Surrogate-model predictions

At the ML-r2SCAN+rVV10 level, Zr(0001) on B-ended TaB2(0001) (aluminium diboride structure) (remark: this method has passed no lab check, and failed one on pairs that react) shows a work of separation of 6.55 J/m².
According to ML-r2SCAN+rVV10, RuAl(110)/MoO2(010) (tugarinovite type) (remark: this method has passed no lab check, and failed one on pairs that react) has a work of separation of 2.58 J/m².
At the ML-r2SCAN+rVV10 level, tetragonal ZrH2(101) with an orthorhombic HfTe5(010) overlayer shows a work of separation of 0.7 J/m².
At the ML-r2SCAN+rVV10 level, tetragonal Ta2Se(001) with a fcc Ag(110) overlayer shows a work of separation of 0.88 J/m².
According to ML-r2SCAN+rVV10, rhombohedral RbNdS2(0001) with a hexagonal YGa2(11-20) overlayer (remark: this method failed a lab check: work of separation) has a work of separation of 0.48 J/m².
According to ML-r2SCAN+rVV10, rock-salt NiO(100) with a cubic BaMoO3(100) overlayer (remark: this method failed a lab check: work of separation) has a work of separation of 2.66 J/m².
According to ML-r2SCAN+rVV10, orthorhombic Rb2PtS2(001) with a cubic TaC(100) overlayer (remark: this method failed a lab check: work of separation) has a work of separation of 0.43 J/m².
According to ML-r2SCAN+rVV10, cubic HfN(100) with a hexagonal La10Si8O3(10-10) overlayer has a work of separation of 1.61 J/m².
At the ML-r2SCAN+rVV10 level, P63/mmc Ti2AlN(0001) on P-3m1 CaO2H2(0001) (remark: this method failed a lab check: work of separation) shows a work of separation of 0.51 J/m².
According to ML-r2SCAN+rVV10, P63/mmc Na3Sb(0001) on P212121 BeO2H2(011) has a work of separation of 0.55 J/m².
At the ML-r2SCAN+rVV10 level, cubic PbSe(100) with a rhombohedral Sb2Te3(0001) overlayer shows a work of separation of 0.3 J/m².
According to ML-r2SCAN+rVV10, orthorhombic SrHfO3(010) with an orthorhombic LaYO3(100) overlayer has a work of separation of 1.56 J/m².